compound & symmetry & method & mean linear thermal expansion at 300 K by r2SCAN [10⁻⁶/K] \\
\hline
AlTiVO6 & P42nm & ML-r2SCAN, quasi-harmonic to first order & 8.7 \\